Machine-learning estimates, not calculations

ML-HSE06 predicts that the Cu interstitial next to S substituting for O in polar orthorhombic HfO2 (Pca21) (remark: shallow levels aren't counted) has a transition level below conduction band (-1/-2) of 0.27 eV.